RT ML-estimated direct bandgap of Pb4NbBr3: 1.7 eV
RT ML-estimated direct bandgap of WCa3N4 (Pmn2_1): 4.0 eV
RT ML-estimated direct bandgap of La1.1Bi0.9S3: 1.5 eV
RT ML-estimated direct bandgap of RhSi3As3: 1.6 eV